At the ML-r2SCAN+rVV10 with HSE06 band edges level, P4/mmm K2PdCl4(100) on F-43m ScPdSb(110) shows a valence band step from ScPdSb to K2PdCl4 of -2.89 eV.
According to ML-r2SCAN+rVV10, melt-quenched amorphous Zn26.2In10Ga9O54.8 (remark: a learned potential made the glass) has an elastic modulus (E) of 98 GPa.